Ba3Ca3Zn4 (space group Amm2) was studied in ML-r2SCAN, where its ρλ product along the best axis equals 25.4 ×10⁻¹⁶ Ω m². Within ML-r2SCAN, Sr2Au3Al (space group Pmm2) is found to have a ħω_p (intraband, unscreened) of 4.78 eV.